Estimates for ideal, clean interfaces

When AgMg(110) bonded to C54-type TiSi₂(010) is calculated with ML-predicted r2SCAN+rVV10 (remark: this method has passed no lab check, and failed one on pairs that react), the work of separation W_sep is 1.99 J m-2.
We ran ML-predicted r2SCAN+rVV10 on P63/mmc Mo2GaC(10-10) on P4/mmm NbRu(101) and found that its work of separation W_sep is 3.64 J m-2.
When hexagonal Mg(0001) deposited on monoclinic Pt₅Se₄(001) is calculated with ML-predicted r2SCAN+rVV10, the work of separation W_sep is 1.88 J m-2.
When P3221 SiO2(10-10) on Ima2 Ca2Ga2O5(010) is calculated with ML-predicted r2SCAN+rVV10, the work of separation W_sep is 2.81 J m-2.